Estimates for ideal, clean interfaces

| formula | theory | remark | work of separation [J/m²] |
|---|---|---|---|
| V (110)/NaNO3 (10-11) interface | ML-r2SCAN+rVV10 | this method failed a lab check: work of separation | 0.8 |
| Zr2Se (100)/HfTe3 (001) interface | ML-r2SCAN+rVV10 | - | 1.07 |
| Sn (100)/HfSiO4 (100) interface | ML-r2SCAN+rVV10 | this method failed a lab check: work of separation | 0.64 |
| Cu3Al (001)/BaNb7O9 (001) interface | ML-r2SCAN+rVV10 | - | 1.39 |
| P42/nmc Nb4O5(201) on Fm-3m NiSi2(111) | ML-r2SCAN+rVV10 | - | 1.74 |
| FeAl3Si2 (001)/InAs (100) interface | ML-r2SCAN+rVV10 | this method failed a lab check: work of separation | 2.13 |
| Cu3NbS4 (100)/MoO3 (100) interface | ML-r2SCAN+rVV10 | - | 0.49 |
| Pr2O2Se (01-11)/SrZn2P2 (10-11) interface | ML-r2SCAN+rVV10 | - | 1.09 |
| MgAl2C2 (0001)/MgGeP2 (100) interface | ML-r2SCAN+rVV10 | - | 1.27 |
| Ce(001) on Na2O(111) (antifluorite structure) | ML-r2SCAN+rVV10 | this method failed a lab check: a work of adhesion's change between two substrates | 0.88 |
| WSi2 (001)/TiSi2 (111) [Fddd] interface | ML-r2SCAN+rVV10 | - | 2.76 |
| NbSi2 (0001)/MnTe (0001) interface | ML-r2SCAN+rVV10 | this method failed a lab check: work of separation | 1.17 |